crystal; method; energy per unit interface area [J/m^2]
V4As3/AlSb(001); ML-r²SCAN; 1.12
V2C/4H-SiC(0001); ML-r²SCAN; 2.67
YB12 on InAlP2(001); ML-r²SCAN; 1.30
NiSi2 on diamond(110); ML-r²SCAN; 3.53